# Predictions of a model fitted to DFT for known or invented materials (not calculations)

Within ML-r2SCAN+rVV10 with HSE06 band edges, a film of Pb(111) on rutile-structured ZnF₂(110) is found to have an electron barrier of 0.63 eV.